Surrogate-model predictions

| Crystal | Method | Remark | Work per unit area to separate the interface into two free surfaces [J m-2] |
|---|---|---|---|
| rhombohedral Bi(01-15) on top of anti-K2NiF4-type Ca4P2O(101) | ML-estimated r2SCAN+rVV10 | this method failed a lab check: work of separation | 1 |
| monoclinic NiPS3(001) on top of orthorhombic BiTaO4(010) | ML-estimated r2SCAN+rVV10 | - | 0.3 |
| face-centered cubic Pd(111) on top of tetragonal TaO2(100) | ML-estimated r2SCAN+rVV10 | - | 2.1 |
| cubic TiRu(111) on top of rhombohedral MgTiO3(0001) | ML-estimated r2SCAN+rVV10 | this method failed a lab check: work of separation | 1.8 |
| Fm-3m Ni(100) on C2/m In2Ge2O7(110) | ML-estimated r2SCAN+rVV10 | this method failed a lab check: work of separation | 1.8 |
| cubic SrF2(110) on top of cubic MgRh2O4(110) | ML-estimated r2SCAN+rVV10 | - | 1.2 |
| cubic Co2MnSi(111) on top of NaCl-type InTe(111) | ML-estimated r2SCAN+rVV10 | - | 2.3 |
| hexagonal Mn5Ge3(10-10) on top of hexagonal Nb5N6(10-10) | ML-estimated r2SCAN+rVV10 | - | 2.7 |
| orthorhombic VB(001) on top of tetragonal MoSi2(101) | ML-estimated r2SCAN+rVV10 | - | 4 |
| cubic ScPd3(111) on top of cubic ScAl3(111) | ML-estimated r2SCAN+rVV10 | - | 3.7 |
| orthorhombic HfSi2(001) on top of A15 Nb3Te(110) | ML-estimated r2SCAN+rVV10 | - | 4.4 |
| D8m W5Si3(100) on top of tetragonal CuBSe2(110) | ML-estimated r2SCAN+rVV10 | this method failed a lab check: work of separation | 1.4 |
| P6/mmm YCu5(10-10) on I4/mcm Cr5B3(101) | ML-estimated r2SCAN+rVV10 | - | 3.9 |
| cubic PtSn2(110) on top of orthorhombic Ru5Si3(110) | ML-estimated r2SCAN+rVV10 | - | 2.7 |
| cubic CoAl(110) on top of tetragonal PdHg(101) | ML-estimated r2SCAN+rVV10 | - | 2.6 |
| cubic AuZn(100) on top of FeB-type TiB(001) | ML-estimated r2SCAN+rVV10 | - | 3.7 |
| Fd-3m Bi2Ir2O7(111) on P-3m1 HfSe2(0001) | ML-estimated r2SCAN+rVV10 | this method failed a lab check: work of separation | 0.9 |
| orthorhombic YGe3(010) on top of B1 NdTe(100) | ML-estimated r2SCAN+rVV10 | - | 1.6 |
| cubic TiRu(110) on top of tetragonal AgInSe2(110) | ML-estimated r2SCAN+rVV10 | this method failed a lab check: work of separation | 2.3 |
| I4/mmm In(110) on F-43m SiGe(110) | ML-estimated r2SCAN+rVV10 | this method failed a lab check: work of separation | 1.5 |
| orthorhombic SrSn(001) on top of hexagonal ZrB2(11-20) | ML-estimated r2SCAN+rVV10 | - | 1.8 |
| cubic TiIr3(100) on top of hexagonal MnAs(10-10) | ML-estimated r2SCAN+rVV10 | - | 3.4 |
| cubic TmMg(100) on top of pyrite-type PdAs2(100) | ML-estimated r2SCAN+rVV10 | - | 3.2 |
| Pm-3m PdCu3(111) on I4/mmm BaO2(001) | ML-estimated r2SCAN+rVV10 | this method failed a lab check: work of separation | 0.9 |
| cubic La(110) on top of hexagonal Mo2GaC(0001) | ML-estimated r2SCAN+rVV10 | - | 3.3 |
| cubic HfRu(110) on top of orthorhombic Ir2Si(100) | ML-estimated r2SCAN+rVV10 | - | 4.6 |
| Fm-3m VN(100) on Fm-3m Fe3Si(111) | ML-estimated r2SCAN+rVV10 | - | 2.8 |
| I4/mcm Pt3Ge(112) on F-43m LiZnP(110) | ML-estimated r2SCAN+rVV10 | this method failed a lab check: work of separation | 1.9 |
| orthorhombic Ni3B(010) on top of body-centered cubic V(100) | ML-estimated r2SCAN+rVV10 | - | 5.4 |
| tetragonal NbAs(001) on top of B1 HoS(100) | ML-estimated r2SCAN+rVV10 | - | 2.3 |
| face-centered cubic Pb(111) on top of trigonal Zr5Te6(10-10) | ML-estimated r2SCAN+rVV10 | - | 0.8 |
| cubic TaN(100) on top of trigonal SrZn2As2(0001) | ML-estimated r2SCAN+rVV10 | this method failed a lab check: work of separation | 1.2 |